Crystal & Functional & Remark & Result \\
\hline
InGaAs (87.5% In)/CdSe heterojunction, strained to Al$_{0.625}$Ga$_{0.375}$Sb (001) & ML-HSE06 + spin-orbit coupling & this method failed a lab check & E$_c$(CdSe) - E$_c$(In$_{0.875}$Ga$_{0.125}$As) 0.34 eV \\
In$_{0.1875}$Al$_{0.5625}$Ga$_{0.25}$Sb/MgS$_{0.25}$Se$_{0.4375}$Te$_{0.3125}$ heterojunction, strained to InP (110) & ML-HSE06 + spin-orbit coupling & this method failed a lab check & E$_c$(MgS$_{0.25}$Se$_{0.4375}$Te$_{0.3125}$) - E$_c$(In$_{0.1875}$Al$_{0.5625}$Ga$_{0.25}$Sb) 0.18 eV \\
GaAs/Si0.125Ge0.875 on GaAs(001) & ML-HSE06 + spin-orbit coupling & this method failed a lab check & E$_c$(Si$_{0.125}$Ge$_{0.875}$) - E$_c$(GaAs) 0.02 eV \\
InAlP (31.25% In)/Al$_{0.375}$Ga$_{0.625}$As$_{0.75}$P$_{0.25}$ heterojunction, strained to GaAs (110) & ML-HSE06 + spin-orbit coupling & this method failed a lab check & E$_c$(Al$_{0.375}$Ga$_{0.625}$As$_{0.75}$P$_{0.25}$) - E$_c$(In$_{0.3125}$Al$_{0.6875}$P) 0.29 eV \\
InAs/In$_{0.1875}$Al$_{0.8125}$As$_{0.625}$Sb$_{0.375}$ heterojunction, strained to GaSb (001) & ML-HSE06 + spin-orbit coupling & this method failed a lab check & E$_c$(In$_{0.1875}$Al$_{0.8125}$As$_{0.625}$Sb$_{0.375}$) - E$_c$(InAs) 1.12 eV \\
ZnSe/Al$_{0.3125}$Ga$_{0.6875}$As$_{0.625}$P$_{0.375}$ heterojunction, strained to Ge (110) & ML-HSE06 + spin-orbit coupling & this method failed a lab check & E$_c$(Al$_{0.3125}$Ga$_{0.6875}$As$_{0.625}$P$_{0.375}$) - E$_c$(ZnSe) 0.31 eV \\
AlGaAs (56.25% Al)/SiGe (3.125% Ge) heterojunction, strained to GaAs (001) & ML-HSE06 + spin-orbit coupling & this method failed a lab check & E$_c$(Si$_{0.96875}$Ge$_{0.03125}$) - E$_c$(Al$_{0.5625}$Ga$_{0.4375}$As) -0.85 eV \\
GaAsSb (62.5% Sb)/In$_{0.25}$Al$_{0.75}$As$_{0.3125}$Sb$_{0.6875}$ heterojunction, strained to InAs (001) & ML-HSE06 + spin-orbit coupling & this method failed a lab check & E$_c$(In$_{0.25}$Al$_{0.75}$As$_{0.3125}$Sb$_{0.6875}$) - E$_c$(GaAs$_{0.375}$Sb$_{0.625}$) 0.75 eV \\
Hg0.6875Cd0.3125Te/Hg0.125Mg0.875Te on CdTe(001) & ML-HSE06 + spin-orbit coupling & this method failed a lab check & E$_c$(Hg$_{0.125}$Mg$_{0.875}$Te) - E$_c$(Hg$_{0.6875}$Cd$_{0.3125}$Te) 1.43 eV \\
MgSTe (18.75% Te)/ZnCdSe (37.5% Zn) heterojunction, strained to MgS$_{0.5}$Se$_{0.5}$ (110) & ML-HSE06 + spin-orbit coupling & this method failed a lab check & E$_c$(Zn$_{0.375}$Cd$_{0.625}$Se) - E$_c$(MgS$_{0.8125}$Te$_{0.1875}$) -1.05 eV \\
In0.625Ga0.375As/MgS on GaAs(001) & ML-HSE06 + spin-orbit coupling & this method failed a lab check & E$_c$(MgS) - E$_c$(In$_{0.625}$Ga$_{0.375}$As) 1.07 eV \\
Zn0.6875Mg0.3125S0.625Te0.375/Cd0.1875Mg0.8125S0.125Se0.875 on GaP(110) & ML-HSE06 + spin-orbit coupling & this method failed a lab check & E$_c$(Cd$_{0.1875}$Mg$_{0.8125}$S$_{0.125}$Se$_{0.875}$) - E$_c$(Zn$_{0.6875}$Mg$_{0.3125}$S$_{0.625}$Te$_{0.375}$) -0.21 eV \\